Estimates from a network trained on simulations for known or invented materials (not simulated directly):

Sr2InGaS5 (space group No. 36) | ML-r²SCAN and r²SCAN+rVV10 | static εr 14.0
BiGaS3 (space group Fd-3m) | ML-DFT-r2SCAN | static εr 42.6
Ra4Ta2O9 (space group No. 176) | ML-r²SCANh | static εr 16.3
LiCs3Mo2O8 (space group No. 186) | ML-DFT-r2SCAN | static εr 7.6
Na2Ga2SeS2 (space group No. 15) | ML-DFT-r2SCAN | static εr 10.4
Sr4Nb2O9 (space group P-3c1) | ML-DFT-r2SCAN | static εr 15.1
In2SiS3 (space group No. 2) | ML-r²SCAN and r²SCAN+rVV10 | static εr 28.4
Ba4TiGe7O20 (space group No. 5) | ML-DFT-HSE06 | static εr 12.1
strontium orthosilicate (space group No. 148) | ML-r²SCAN+U and HSE06 | static εr 8.9
MgZn4NiO6 (space group No. 1) | ML-PBEsol+U | static εr 9.1
MgCaSe2 (space group I-42d) | ML-DFT-r2SCAN | static εr 6.9
BaScSb3Pb3O13 (space group No. 14) | ML-DFT-r2SCAN | static εr 36.7
Al3Tl2Ga4O14 (space group Pna21) | ML-r²SCAN0 | static εr 12.7
BaCaCdSbAs (space group No. 36) | ML-r²SCAN and r²SCAN+rVV10 | static εr 17.6
SrAgScTe3 (space group Pnma) | ML-r²SCAN and r²SCAN+rVV10 | static εr 18.2
Mg6TiO8 (space group No. 71) | ML-DFT-r2SCAN | static εr 12.6
YLaO2Te (space group No. 36) | ML-DFT-r2SCAN | static εr 17.6
TlCrF3 (space group No. 12) | ML-r²SCAN+U and HSE06 | static εr 13.9
Ba2P2TeO9 (space group No. 2) | ML-DFT-r2SCAN | static εr 11.9
K6SrBr8 (space group No. 225) | ML-r²SCAN and r²SCAN+rVV10 | static εr 4.67
rhodium trifluoride (space group No. 167) | ML-DFT-r2SCAN | static εr 6.22
Ba8U3IrSe2N6O8 (space group No. 2) | ML-DFT-r2SCAN | static εr 21.9
LaCa3P3 (space group No. 148) | ML-r²SCAN and r²SCAN+rVV10 | static εr 15.7
CdFeF5 (space group C2/c) | ML-r²SCAN+U and HSE06 | static εr 8.3